At the ML-r²SCAN level, monoclinic intermetallic In3ZrAu [No. 12] shows a √⟨v_F²⟩ of 5.50 ×10⁵ m/s.
According to ML-r²SCAN, AlCu2Pd6Pt2 [Pmmn] has a √⟨v_F²⟩ of 3.08 ×10⁵ m/s.
According to ML-r²SCAN, monoclinic lanthanum cobalt carbide La3CoC4 [No. 12] has a √⟨v_F²⟩ of 3.18 ×10⁵ m/s.
According to ML-r²SCAN, tetragonal lanthanum zinc bromide LaZnBr2 [No. 141] has a √⟨v_F²⟩ of 3.84 ×10⁵ m/s.
At the ML-r²SCAN level, monoclinic intermetallic ZrRu8Cu2 [No. 12] shows a √⟨v_F²⟩ of 2.89 ×10⁵ m/s.
According to ML-r²SCAN, cubic vanadium lithium arsenide V6LiAs [No. 200] has a √⟨v_F²⟩ of 1.98 ×10⁵ m/s.
According to ML-r²SCAN, tetragonal gold silicide Au4Si [No. 121] has a √⟨v_F²⟩ of 5.45 ×10⁵ m/s.
At the ML-r²SCAN level, Ag5Rh2Pt [Pbam] shows a √⟨v_F²⟩ of 4.15 ×10⁵ m/s.
At the ML-r²SCAN level, monoclinic intermetallic Y2La2Pd3 [No. 12] shows a √⟨v_F²⟩ of 3.03 ×10⁵ m/s.
At the ML-r²SCAN level, Hf3Zr5ZnCo2Ru4 [P4/mmm] shows a √⟨v_F²⟩ of 4.18 ×10⁵ m/s.
At the ML-r²SCAN level, triclinic intermetallic YMn3Al2Cu6 [No. 1] shows a √⟨v_F²⟩ of 3.04 ×10⁵ m/s.
According to ML-r²SCAN, LaMg4ScAg2I4 [Pmma] has a √⟨v_F²⟩ of 3.89 ×10⁵ m/s.
At the ML-r²SCAN level, tetragonal intermetallic Th2MgIr4Bi3 [No. 115] shows a √⟨v_F²⟩ of 3.96 ×10⁵ m/s.
At the ML-r²SCAN level, Ru4C2SbAs [P-6m2] shows a √⟨v_F²⟩ of 3.82 ×10⁵ m/s.
According to ML-r2SCAN+rVV10, tetragonal Cr5Ca5H2N3 [No. 83] has a √⟨v_F²⟩ of 2.44 ×10⁵ m/s.
At the ML-r²SCAN level, hexagonal GaTi10B6C3 [No. 194] shows a √⟨v_F²⟩ of 2.95 ×10⁵ m/s.
According to ML-r²SCAN, monoclinic lanthanum scandium tin germanide La10Sc15Sn6Ge4 [No. 12] has a √⟨v_F²⟩ of 1.76 ×10⁵ m/s.
According to ML-r²SCAN, orthorhombic intermetallic Ti2Al [No. 63] has a √⟨v_F²⟩ of 2.28 ×10⁵ m/s.
According to ML-r²SCAN, monoclinic molybdenum tantalum rhodium germanide MoTaRhGe [No. 6] has a √⟨v_F²⟩ of 3.83 ×10⁵ m/s.
At the ML-r²SCAN level, gamma′-Co4N shows a √⟨v_F²⟩ of 2.16 ×10⁵ m/s.
According to ML-r²SCAN, monoclinic intermetallic ZrSc13Fe8Cu6 [No. 4] has a √⟨v_F²⟩ of 1.79 ×10⁵ m/s.
According to ML-r²SCAN, monoclinic iridium rhodium selenide Ir2RhSe6 [No. 12] has a √⟨v_F²⟩ of 3.51 ×10⁵ m/s.
At the ML-r²SCAN level, SrPdRh2Si [Imm2] shows a √⟨v_F²⟩ of 4.90 ×10⁵ m/s.
At the ML-r²SCAN level, rhombohedral Ag6SeF12 [No. 148] shows a √⟨v_F²⟩ of 0.79 ×10⁵ m/s.
According to ML-r²SCAN, orthorhombic intermetallic Y2Zn5Sn [No. 63] has a √⟨v_F²⟩ of 4.72 ×10⁵ m/s.
According to ML-r²SCAN, rhombohedral intermetallic Sr2CaMg9Ag6 [No. 166] has a √⟨v_F²⟩ of 6.26 ×10⁵ m/s.
According to ML-r²SCAN, rhombohedral intermetallic HfAu4Ga3 [No. 166] has a √⟨v_F²⟩ of 7.80 ×10⁵ m/s.
According to ML-r2SCAN+rVV10, tetragonal gallium tin bismuth telluride Ga4SnBi2Te [No. 121] has a √⟨v_F²⟩ of 4.43 ×10⁵ m/s.
At the ML-r²SCAN level, orthorhombic intermetallic YAu6Zn5 [No. 65] shows a √⟨v_F²⟩ of 9.0 ×10⁵ m/s.
According to ML-r²SCAN, orthorhombic intermetallic Ba5Cu6 [No. 71] has a √⟨v_F²⟩ of 3.70 ×10⁵ m/s.
At the ML-r²SCAN level, tetragonal intermetallic Zr2RhGa2 [No. 127] shows a √⟨v_F²⟩ of 3.40 ×10⁵ m/s.
At the ML-r²SCAN level, cubic intermetallic Sc6Pd13Al4 [No. 229] shows a √⟨v_F²⟩ of 4.00 ×10⁵ m/s.